Crystal & Space group & Functional & Vibrational zero-point energy [meV atom⁻¹] \\
\hline
BaLa2GeB2Se8 & P1 & ML-r²SCAN+rVV10 & 34.7 \\
millerite-type NiSe & - & ML-r²SCAN+rVV10 & 33.6 \\